Learned estimates of DFT results for real and hypothetical materials.

Calculations on Ag2Cu3Pd6 (R-3m) with ML-DFT (r2SCAN) yield an elastic shear modulus of 50 GPa. Calculations on Ag2Al2Ca8CrZn8 (P4/mmm) with ML-DFT (r2SCAN) yield an E_form of -0.22 eV atom⁻¹. Calculations on gallium nitride (000-1) with an IrSn overlayer with ML-r2SCAN with HSE06 band edges (remark: this method failed a lab check) yield a Schottky barrier to the conduction band of 1.51 eV. Calculations on a substitutional C impurity at the Sn site (CSn) in AsCd4In8P15Sn4 (Cm) with ML-r2SCAN with HSE06 band edges (remark: further charges may be stable) yield a (0/−1) level relative to the valence band maximum of 1.09 eV. With ML-r2SCAN+rVV10, we obtain for a lead(001) coating on monoclinic tungsten trioxide-structured tungsten trioxide (−101) (remark: this method failed a lab check) an ideal work of separation of 0.53 J m⁻². Calculations on BaCoTe3 (P-1) with ML-r2SCAN+rVV10, quasi-harmonic to first order yield a r2SCAN-calculated average linear thermal expansivity at T = 300 K of 18.4 ppm/K. Calculations on monolayer Sb2Te3 on Ti3C2Cl2 with ML-r2SCAN+rVV10 yield an unrelaxed work of separation W_sep of 0.22 J m⁻². With ML-DFT (r2SCAN), we obtain for the (130) surface of Cu9In4 (Cmcm) an electron work function of 4.38 eV. With an ML model of the study of adsorption in HSE06+D4 (starting from r2SCAN's structures), we obtain for the (112) surface of B2CaIr2S (I4/mmm) a ΔE_ads of H (HSE06-D4) of -0.93 eV. Calculations on amorphous Sr35Mg33Ge32 oxynitride with 23% N with an ML model of a learned potential yield a density (d) of 3.94 g/cc. Calculations on OSb (P63/mmc) with ML-r2SCAN+rVV10, quasi-harmonic to first order yield a r2SCAN-calculated average linear thermal expansivity at T = 300 K of 15.7 ppm/K. Calculations on AlAs0.1875P0.8125/AlAs0.4375P0.5625 on Si0.25Ge0.75(001) with ML-HSE06 + spin-orbit coupling (remark: this method failed a lab check) yield a conduction band step from AlAs0.1875P0.8125 to AlAs0.4375P0.5625 of 0.11 eV. With ML-DFT (r2SCAN), we obtain for Au3Ru3S13Sn3V3 (P-31m) a bare plasma frequency ωpl of 1.37 eV. With ML-r2SCAN with HSE06 band edges, we obtain for diamond(111) with a HfGa3 overlayer (remark: this method failed a lab check) a Schottky barrier to the conduction band of 4.09 eV. With ML-r2SCAN with hybrid band edges, we obtain for Ge0.9La0.1O1.19N0.51 on gallium nitride (remark: a learned potential made the glass; this method failed a lab check) a conduction band step from GaN to Ge0.9La0.1O1.19N0.51 of 0.80 eV. With ML-r2SCAN+rVV10, we obtain for aluminum diboride (0001) [P6/mmm] on top of cadmium sulfide (100) [F-43m] (remark: this method failed a lab check) an ideal work of separation of 1.38 J m⁻². Calculations on amorphous Si-Ba-B-O-N (cation ratio Si:Ba:B = 38:37:25, N/(N+O) = 0.19) with ML-DFT (r2SCAN) (remark: a learned potential made the glass) yield a dielectric constant κ (static) of 9.7. Calculations on cadmium sulfide (110) [F-43m] on top of BeO2H2(001) [P212121] with ML-r2SCAN+rVV10 (remark: this method failed a lab check) yield an ideal work of separation of 0.52 J m⁻². Calculations on amorphous Al44Si29Zr27 oxide with ML-r2SCAN+rVV10 (remark: a learned potential made the glass) yield a mass per unit volume of 3.55 g/cc. Calculations on Ga migration by the interstitial mechanism in SmMgGa (P-62m) (path: the easiest) with ML-r2SCAN on a learned potential's paths yield an E_mig of 0.67 eV. Calculations on Rh2Sn2Sr (I4/mmm) with ML-DFT (r2SCAN) yield a bare plasma frequency ωpl of 3.94 eV. Calculations on amorphous Ti0.3P0.26B0.23Si0.21Ox with ML-DFT (r2SCAN) (remark: a learned potential made the glass) yield a dielectric constant κ (static) of 7.11. With ML-r2SCAN+rVV10 with HSE06 band edges, we obtain for a sodium(110) coating on monoclinic tungsten trioxide-structured tungsten trioxide (−101) a Schottky barrier to the conduction band of -0.13 eV. Calculations on the (11-20) surface of Al3AuIrNiZr3 (P-6) with ML-DFT (r2SCAN) yield an E_surf of 2.04 J m⁻².